Surrogate-model predictions

We ran estimated r²SCAN+rVV10 on a B20 PdGa (100)/cubic LaSe (100) stack and found that its work of separation is 1.6 J/m².
When a tetragonal YPO$_4$ (100)/cubic K$_2$PdCl$_6$ (111) stack is calculated with estimated r²SCAN+rVV10, the work of separation is 0.6 J/m².
We ran estimated r²SCAN+rVV10 on a CsCl-type TlCl (100)/stannite Ag$_2$ZnSnS$_4$ (001) stack and found that its work of separation is 0.5 J/m².
When the Tl (0001)–Pt-terminated delafossite-type PtCoO$_2$ (0001) interface is calculated with estimated r²SCAN+rVV10 (remark: this method has passed no lab check, and failed one on pairs that react), the work of separation is 3.2 J/m².
We ran estimated r²SCAN+rVV10 on a hexagonal AgCoO$_2$ (0001)/rhombohedral GaF$_3$ (0001) stack and found that its work of separation is 1.4 J/m².
When a tetragonal Zr$_2$Ni (110)/bcc Ra (110) stack is calculated with estimated r²SCAN+rVV10, the work of separation is 1.4 J/m².
We ran estimated r²SCAN+rVV10 on a cubic InP (100)/spinel Co$_3$O$_4$ (100) stack and found that its work of separation is 3 J/m².
When a tetragonal Ti$_3$Ge (101)/hexagonal K$_3$As (0001) stack is calculated with estimated r²SCAN+rVV10 (remark: this method failed a lab check: work of separation), the work of separation is 1.3 J/m².
We ran estimated r²SCAN+rVV10 on a trigonal CaMg$_2$Sb$_2$ (0001)/hexagonal BeO (0001)A stack and found that its work of separation is 1.5 J/m².
We ran estimated r²SCAN+rVV10 on a hexagonal Be (10-10)/tetragonal TiAl (101) stack and found that its work of separation is 3.4 J/m².
We ran estimated r²SCAN+rVV10 on Pm-3m SrTiO3(110) on Fd-3m ZnAl2O4(110) and found that its work of separation is 2.8 J/m².
We ran estimated r²SCAN+rVV10 on the Ti (0001)–B-terminated CuAl2-type Mo$_2$B (001) interface (remark: this method has passed no lab check, and failed one on pairs that react) and found that its work of separation is 5.5 J/m².